Properties predicted by machine learning:

ML-r2SCAN+rVV10 with HSE06 band edges run on monolayer MoSe2 on In(101) (remark: this method failed a lab check) finished: n-type Schottky barrier height = 0.4 eV
ML-r2SCAN+rVV10 with HSE06 band edges run on monolayer MoSSe (Se side down) on AuAl2(111) (remark: this method failed a lab check) finished: n-type Schottky barrier height = 0.7 eV
ML-r2SCAN+rVV10 with HSE06 band edges run on In(101)–1L α-In₂Se₃ (tetrahedral In down) interface (remark: this method failed a lab check) finished: n-type Schottky barrier height = 0.2 eV
ML-r2SCAN+rVV10 with HSE06 band edges run on Tl(101̄0)–1L MoSSe (S side down) interface (remark: this method failed a lab check) finished: n-type Schottky barrier height = 0.2 eV
ML-r2SCAN+rVV10 with HSE06 band edges run on monolayer Sb2Te3 on As(0001) (remark: this method failed a lab check) finished: n-type Schottky barrier height = -0.1 eV
ML-r2SCAN+rVV10 with HSE06 band edges run on PdBi₂–1L MoTe₂ interface (remark: this method failed a lab check) finished: n-type Schottky barrier height = 0.4 eV
ML-r2SCAN+rVV10 with HSE06 band edges run on monolayer BiOI on TaN(100) (remark: this method failed a lab check) finished: n-type Schottky barrier height = -0.8 eV
ML-r2SCAN+rVV10 with HSE06 band edges run on RhTe₂–1L ZrNCl interface (remark: this method failed a lab check) finished: n-type Schottky barrier height = 0.5 eV
ML-r2SCAN+rVV10 with HSE06 band edges run on Cu(100)–1L Bi₂Se₃ interface (remark: this method failed a lab check) finished: n-type Schottky barrier height = -0.8 eV
ML-r2SCAN+rVV10 with HSE06 band edges run on Cr(110)–1L SnS interface (remark: this method failed a lab check) finished: n-type Schottky barrier height = 1.0 eV
ML-r2SCAN+rVV10 with HSE06 band edges run on Y(0001)–1L MoS₂ interface (remark: this method failed a lab check) finished: n-type Schottky barrier height = 0.5 eV
ML-r2SCAN+rVV10 with HSE06 band edges run on monolayer ZrS3 on AuIn2(111) (remark: this method failed a lab check) finished: n-type Schottky barrier height = 0.1 eV